an ML model of the study of adsorption in HSE06+D4 (starting from r²SCAN's structures) predicts that the (111) facet of GaRh4Ti5 (No. 123) has an adsorption energy of OH by HSE06+D4 of -2.2 eV.